Estimated by a model fitted to DFT

formula & functional & remark & work of separation [J/m^2] \\
\hline
Pbcn Mo2C(101) on Fm-3m LiCl(100) & ML-estimated r2SCAN+rVV10 & this method failed a lab check: work of separation & 0.89 \\